The reference value for the ML-estimated Debye temperature of SmMoLa4 is 156 kelvins.

entry: F | ML-estimated Debye temperature | 136 K

The room-temperature ML-estimated Debye temperature for Li2NdGe2 is approximately 300 K.

So the ML-estimated Debye temperature Θ_D of TiN0.97S0.138O0.092 [Fm-3m] is 703 kelvins.

Y2Te2O7's room-temperature ML-estimated Debye temperature Θ_D is 354 K.

# room-temperature ML-estimated Debye temperature for Nb0.93W0.07 (space group Im-3m)
value = '340 K'

In addition, the ML-estimated Debye temperature of TbPdTe is 181 kelvin.